Surrogate-model predictions

α-alumina, defect pair of a Sn dopant on an Al site and interstitial Cu by estimated hybrid DFT (HSE06) → pairing energy for (Sn_Al-Cu_i)^{4+} from Sn_Al^{+} + Cu_i^{3+} (> 0 is attractive) -1.39 eV
silicon (Si), defect pair of substitutional S and interstitial F by ML-estimated hybrid DFT (HSE06) → pairing energy for EF at the VBM (> 0 is attractive) 0.42 eV
alpha-quartz silica, defect pair of an Al dopant on a Si site and a K dopant on a Si site by ML-hybrid DFT (HSE06) → pairing energy for neutral defects (> 0 is attractive) 2.23 eV
wurtzite GaN [P63mc], vacancy of N next to interstitial Cu by estimated hybrid DFT (HSE06) → pairing energy for (V_N-Cu_i)^{+} from V_N^{0} + Cu_i^{+} (> 0 is attractive) 1.47 eV